Estimates, from a fitted model

# ML-estimated band gap [eV]; ML-estimated Debye temperature [kelvins]; ML-estimated atomic volume [Å^3]
Cs2YP2S7 | 3.18 190 28.4
In0.26Ga1.74O3 | 4.52 520 10.92
KYS3 | 2.63 270 25.8
KBi2AuO5 | 1.96 220 16.67
Sr6B6S17 | 3.34 280 21.8
Co4C2I5 | 1.66 160 24.8
Be3Al2Ge6O18 | 6.54 600 12.03
Na2S4O13 [P21] | 7.36 310 14.05